Surrogate-model predictions for possibly hypothetical materials (not calculations).

In2MnS5Sr4Te3 in No. 14 by ML-HSE → estimated E_gap 2.48 eV
Cl30Cu6K3Na3S2Sb2 in No. 23 by ML-HSE → estimated E_gap 1.98 eV
O5Sc2Se2Ti2 in No. 139 by ML-HSE → estimated E_gap 1.19 eV
MoSi2O7 in I212121 by ML-HSE → estimated E_gap 4.60 eV
B4Si4V in No. 87 by ML-HSE → estimated E_gap 0.00 eV
AsNUZr in No. 129 by ML-HSE → estimated E_gap 0.00 eV
K14Sr3TeSe9 in Pnma by ML-HSE → estimated E_gap 2.74 eV
BaMoOPbS4 in No. 186 by ML-HSE → estimated E_gap 2.41 eV
B2Sc3SnTe2Y2 in No. 115 by ML-HSE → estimated E_gap 0.00 eV
Lu4O12Zr3 in No. 15 by ML-HSE → estimated E_gap 5.81 eV
Sr3Li2Sc2O5S2 in I4/mmm by ML-GW (G0W0 from r2SCAN) → estimated E_gap 5.14 eV
O7Pb2Tb2 in No. 227 by ML-HSE (remark: 4f levels left out) → estimated E_gap 2.43 eV